Estimated by a model fitted to DFT

## film of cubic Nb3Pt(110) on tetragonal MnO2(100)
estimated r²SCAN+rVV10 results
remark: this method failed a lab check: work of separation
work of separation (WoS): 4.26 J/m2